Surrogate-model predictions

| Formula | Functional | Remark | Work of separation [J m-2] |
|---|---|---|---|
| BN(110) [F-43m]/Sr₃SiO(100) [Pnma] interface | surrogate r2SCAN+rVV10 | - | 1.1 |
| CdZnTe₂(112) [P-4m2] [zincblende (110)]/RbNdS₂(10-14) [R-3m] interface | surrogate r2SCAN+rVV10 | - | 0.4 |
| ZnF₂(100) [P4₂/mnm]/PtS(101) [P4₂/mmc] interface | surrogate r2SCAN+rVV10 | - | 0.6 |
| I4/mcm Mo5Si3(101) on P21 Te2O5(001) | surrogate r2SCAN+rVV10 | this method failed a lab check: work of separation | 2.4 |
| Mo(110) in contact with YB₂(10−11) | surrogate r2SCAN+rVV10 | this method has passed no lab check, and failed one on pairs that react | 3.5 |
| BaTiO₃(010) [Amm2]/HfGeTe₄(010) [Cmc2₁] interface | surrogate r2SCAN+rVV10 | - | 0.3 |
| La(110) [Fm-3m]/W(100) [Pm-3n] interface | surrogate r2SCAN+rVV10 | - | 3.7 |
| ThRh₃(111) [Pm-3m]/RbHoO₂(0001) [R-3m] interface | surrogate r2SCAN+rVV10 | this method failed a lab check: work of separation | 0.4 |
| P63/mmc Ru(0001) on Pm-3m VRh3(110) | surrogate r2SCAN+rVV10 | - | 4.8 |
| ZrAl₃(001) [I4/mmm]/MnPt(001) [P4/mmm] interface | surrogate r2SCAN+rVV10 | - | 4.5 |
| P6/mmm BaAg5(0001) on Pmc21 ScAlN2(010) [wurtzite (10-10)] | surrogate r2SCAN+rVV10 | this method failed a lab check: work of separation | 1.6 |
| F-43m CuI(110) on P63mc InN(10-10) | surrogate r2SCAN+rVV10 | - | 1.1 |
| P63/mmc Re(10-10) on I4/mcm Ta2Si(101) | surrogate r2SCAN+rVV10 | - | 5.1 |
| MgAl₂O₄(110) [Fd-3m]/UO₃(110) [Pm-3m] interface | surrogate r2SCAN+rVV10 | - | 2.2 |
| CaCN₂(01-12) [R-3m]/GaP(100) [F-43m] interface | surrogate r2SCAN+rVV10 | - | 0.8 |
| Pnma Cr3C2(101) on Fm-3m PaN(100) | surrogate r2SCAN+rVV10 | - | 3.3 |
| Ag₂BaSnSe₄(010) [I222]/Mg₃BN₃(10-10) [P6₃/mmc] interface | surrogate r2SCAN+rVV10 | - | 0.6 |
| Imm2 Cu2GeTe3(101) on Pm-3m VTc(111) | surrogate r2SCAN+rVV10 | - | 3.4 |
| P6/mmm TaB2(10-12) on P63cm YInO3(10-10) | surrogate r2SCAN+rVV10 | this method failed a lab check: work of separation | 2.6 |
| ZrAl₃(001) [I4/mmm]/NdSF(001) [P4/nmm] interface | surrogate r2SCAN+rVV10 | this method failed a lab check: work of separation | 1.6 |
| NbPd₃(112) [I4/mmm]/CuAu₃(111) [Pm-3m] interface | surrogate r2SCAN+rVV10 | - | 3.5 |
| ThGe(100) [Fm-3m]/RuTe₂(100) [Pa-3] interface | surrogate r2SCAN+rVV10 | this method failed a lab check: work of separation | 1.2 |
| PrB₆(111) [Pm-3m]/Ba₂SnO₄(001) [I4/mmm] interface | surrogate r2SCAN+rVV10 | this method failed a lab check: work of separation | 0.8 |
| Er(0001) [P6₃/mmc]/LuMg(100) [Pm-3m] interface | surrogate r2SCAN+rVV10 | - | 2.3 |
| P213 CoSi(110) on P42/mnm Ti2N(110) | surrogate r2SCAN+rVV10 | - | 4.3 |
| TaC(100) [Fm-3m]/Ca₃PN(100) [Pm-3m] interface | surrogate r2SCAN+rVV10 | this method failed a lab check: work of separation | 1.4 |
| PtIn₂(111) [Fm-3m]/Al₅C₃N(0001) [P6₃/mmc] interface | surrogate r2SCAN+rVV10 | this method failed a lab check: work of separation | 0.7 |
| Cr₅B₃(101) [I4/mcm]/PtGe(001) [Pnma] interface | surrogate r2SCAN+rVV10 | - | 3.7 |
| I222 Ag2BaSnSe4(001) on Pca21 ZrO2(110) | surrogate r2SCAN+rVV10 | - | 0.8 |
| HoTl(100) [Pm-3m]/W₅Si₃(110) [I4/mcm] interface | surrogate r2SCAN+rVV10 | - | 3.5 |
| CuZn(110) in contact with Ti₂N(101) | surrogate r2SCAN+rVV10 | this method has passed no lab check, and failed one on pairs that react | 2.7 |
| P21/m TaSe3(001) on P-3m1 Pr2O3(0001) | surrogate r2SCAN+rVV10 | this method failed a lab check: work of separation | 0.8 |